Rough figures, taken from calculations and perturbed at random

| compound | space group | system | functional | remark | result |
|---|---|---|---|---|---|
| hexagonal BN | P63/mmc, hexagonal | Br interstitial migration, singly positive | approximate r2SCAN | - | (0 0 1) in-plane migration barrier 0.29 eV |
| SiGe | F-43m | Br migration by the interstitial mechanism, ordered zinc-blende, charge +1 | approximate HSE06 | At the highest saddle the closed shell isn't the lowest electronic state | Em (3D) 2.14 eV |
| zinc-blende GaAs | F-43m, cubic | Te-Zn pair (Te_{As}–Zn_{Ga}) | approximate HSE06 | - | binding energy (energy released on pairing) for neutral pair from neutral constituents 1.38 eV |
| diamond-cubic Ge | Fd-3m | Ga on Ge's site next to S on Ge's site | approximate HSE06 | - | binding energy (energy released on pairing) for Ga_{Ge}⁻¹ + S_{Ge}⁰ -> (Ga_{Ge}–S_{Ge})⁻¹ 0.91 eV |
| rutile SnO2 | P42/mnm | Sb on Sn's site next to a vacancy of O | approximate HSE06 | - | binding energy (energy released on pairing) for Sb_{Sn}⁺¹ + V_{O}⁺² -> (Sb_{Sn}–V_{O})⁺³ -1.29 eV |
| β-Ga2O3 | C2/m, monoclinic | F-Mg pair (F_{O}–Mg_{Ga}) | approximate HSE06 | - | binding energy (energy released on pairing) for Fermi level at the host's own trapped hole's level 0.27 eV |
| tetragonal SrTiO3 | I4/mcm, tetragonal | As interstitial migration, triply positive | approximate HSE06 | At the highest saddle the closed shell isn't the lowest electronic state | Em (3D) 2.28 eV |
| zinc-blende GaSb | F-43m, cubic | Hf interstitial migration, doubly positive, unpaired electrons: 2 | approximate r2SCAN | If the spin changes on the way, to 0 unpaired electrons, the barrier in r2SCAN could be as low as 1.38 eV | Em (3D) 1.8 eV |
| β-Si3N4 | P63/m, hexagonal | Ge-Mg pair (Ge_{Si}–Mg_{Si}) | approximate HSE06 | Ge_Si–Mg_Si(-4) has rearranged away from the named sites; some electrons of Ge_Si–Mg_Si(-4) may be the host's own; Ge_Si–Mg_Si(-4) may not be converged | binding energy (energy released on pairing) for Ge_{Si}⁻² + Mg_{Si}⁻² -> (Ge_{Si}–Mg_{Si})⁻⁴ -1.62 eV |
| bixbyite In2O3 | Ia-3, cubic | C-Zn pair (C_{O}–Zn_{In}) | approximate HSE06 | C_O–Zn_In(+5) may not be converged | charge-state transition level (+5/+3) referenced to the VBM 2.26 eV |
| α-Al2O3 | R-3c, rhombohedral | C-Ca pair (C_{Al}–Ca_{Al}) | approximate HSE06 | - | charge-state transition level (-2/-3) referenced to the VBM 6.55 eV |
| monoclinic HfZrO4 | Pc, monoclinic | W-Y pair (W_{Hf}–Y_{Zr}), an ordered alloy | approximate HSE06 | - | charge-state transition level (-2/-3) referenced to the VBM 5.19 eV |
| monoclinic ZrO2 | P21/c | Ge on Zr's site next to Y on Zr's site | approximate HSE06 | the host may rearrange around Ge_Zr–Y_Zr(+1) | charge-state transition level (+1/0) referenced to the VBM 0.4 eV |
| rhombohedral LaAlO3 | - | Ca-Sr pair (Ca_{La}–Sr_{La}) | approximate HSE06 | - | binding energy (energy released on pairing) for Fermi level at the valence band maximum 0.04 eV |
| 4H-SiC | - | B-Mg pair (B_{C}–Mg_{Si}) | approximate HSE06 | B_C–Mg_Si can rearrange into a lower defect | binding energy (energy released on pairing) for Fermi level at the conduction band minimum -1.8 eV |
| zircon-type HfSiO4 | - | N-Y pair (N_{O}–Y_{Hf}) | approximate HSE06 | - | binding energy (energy released on pairing) for N_{O}⁺¹ + Y_{Hf}⁻¹ -> (N_{O}–Y_{Hf})⁰ 0.13 eV |
| monoclinic HfO2 | P21/c | Al on Hf's site next to In on Hf's site | approximate HSE06 | the host may rearrange around Al_Hf–In_Hf(0) | charge-state transition level (0/-2) referenced to the VBM 1.35 eV |
| monoclinic InGaZnO4 | P2/m, monoclinic | vacancy-H pair (V_{Zn}–H_{i}), an ordered alloy | approximate HSE06 | the host may rearrange around v_Zn–H_i(+1) | charge-state transition level (+1/-1) referenced to the VBM 1.13 eV |
| diamond cubic Si | - | Sb-O pair (Sb_{Si}–O_{i}) | approximate HSE06 | - | binding energy (energy released on pairing) for Fermi level in the middle of the gap -0.1 eV |
| C | Fd-3m | B on C's site next to S on C's site | approximate HSE06 | - | binding energy (energy released on pairing) for B_{C}⁻¹ + S_{C}⁺¹ -> (B_{C}–S_{C})⁰ 1.57 eV |
| cubic MgO | Fm-3m, cubic | Na-vacancy pair (Na_{Mg}–V_{Mg}) | approximate HSE06 | - | binding energy (energy released on pairing) for neutral pair from neutral constituents 0.59 eV |
| cubic ZnTe | - | Cl-N pair (Cl_{Te}–N_{Te}) | approximate HSE06 | - | binding energy (energy released on pairing) for Fermi level at the valence band maximum 0.72 eV |
| quartz (SiO2) | P3221, trigonal | Zr-H pair (Zr_{Si}–H_{i}) | approximate HSE06 | - | binding energy (energy released on pairing) for neutral pair from neutral constituents 0.36 eV |
| ordered zinc-blende InGaAs2 | P-4m2, tetragonal | Cu interstitial migration, singly positive | approximate r2SCAN | The lowest form's or the saddle's largest moves, in the smaller cell and then in HSE06, add up to over 0.8 Å, so HSE06's value is less sure | (0 0 1) in-plane migration barrier 0.37 eV |
| bulk 2H-WSe2 | P63/mmc, hexagonal | Ge interstitial migration, doubly positive | approximate HSE06 | r2SCAN's barrier changed by -0.14 eV from the smaller supercell to the larger, so it may not be converged in the cell's size | (0 0 1) in-plane migration barrier 1.22 eV |
| ZnSe | F-43m | Mg migration by the vacancy mechanism, zinc-blende, on Zn's site, paired with a vacancy of Zn, charge -2 | approximate r2SCAN | - | Em (3D) 1.43 eV |
| zinc-blende BAs | F-43m, cubic | Li interstitial migration, singly positive | approximate r2SCAN | - | Em (3D) 1.12 eV |
| w-AlN | - | Zr-N pair (Zr_{Al}–N_{i}) | approximate HSE06 | - | charge-state transition level (+2/+1) referenced to the VBM 0.53 eV |
| wurtzite ZnO | P63mc, hexagonal | Na interstitial migration, singly positive | approximate HSE06 | - | (0 0 1) in-plane migration barrier 1.09 eV |
| 2H-WS2 | - | C-C pair (C_{S}–C_{S}) | approximate HSE06 | - | charge-state transition level (0/-1) referenced to the VBM 0.28 eV |
| fluorite-type CaF2 | Fm-3m, cubic | Cu–vacancy pair moving on the Ca sublattice, doubly negative, unpaired electrons: 1 | approximate r2SCAN | - | Em (3D) 1.92 eV |